Note: every value here is a machine-learned estimate of the named method's result; none was calculated or measured. Some random noise has been added.

For the work of separation (relaxed separated slabs minus the joined interface, per unit area, with the impurity on its preferred side) of Cu(111) on monoclinic tungsten trioxide-type WO3(010) with 8.1 Mg atoms per square nanometre where the two meet (remark: not checked against measurements), surrogate r2SCAN yields 1.6 J/m².
With the surrogate HSE06 functional, the interstitial trapping energy (energy before capture minus energy after, neutral charge states throughout) for an extra Ag atom between lattice sites attached to the BiV complex in Si works out to 3.4 eV.
Turning to Ag(111) deposited over 8.6 atoms/nm² of N on Mn5Si3-type Ti5Si3(10-10) (remark: not checked against measurements), the surrogate r2SCAN relaxed separation energy per unit area amounts to about 1.2 J/m2.
As for the Se_Si substitutional defect at the interface that Si(001) forms with amorphous Zr0.9Al0.1O1.95 (remark: an idealized interface; a learned potential made the glass), the energy of segregation (dopant at the optimal interface site minus dopant in the semiconductor) with surrogate r2SCAN comes out at -1.09 eV.
For the work of separation after relaxation of Sn(100) on Al-ended V2AlC(0001) (211 MAX structure) with an amount of Cl equivalent to 1.17 ML between them (remark: not checked against measurements), surrogate r2SCAN yields 0.9 J/m².
For the Sn-on-Ge substitution and Br occupying one Ge site on neighbouring sites in germanium, we find the surrogate HSE06 pair binding energy (energy of the isolated neutral defects minus that of the neutral pair) to be about 1.0 eV.
Modelling an empty Si lattice site in the first coordination shell of vanadium on the Zr sublattice in ZrSiO4 (I41/amd) with surrogate HSE06, one finds that the pair binding strength (energy by which the neutral pair lies below its separate neutral constituents) is about 5.2 eV.
Checked the surrogate r2SCAN dopant segregation energy for one Al atom in an interstitial position at the interface of RhO2 on Si(110) (remark: an idealized interface) and got -5.72 eV.
Surrogate HSE06 neutral-pair binding energy (positive when the pair is more stable than its separate neutral parts) for one Fe atom in place of a host Ga atom directly beside the Be-on-Ga substitution in zinc-blende GaP: about 0.5 eV.
The surrogate r2SCAN data give the interface segregation energy (referenced to the dopant inside the semiconductor, negative if the best interface site attracts it) for In substituting for Si at the plane of contact between amorphous Al0.9Mg0.1O1.45 and SiGe(001) (remark: an idealized interface; a learned potential made the glass) as -0.3 eV.
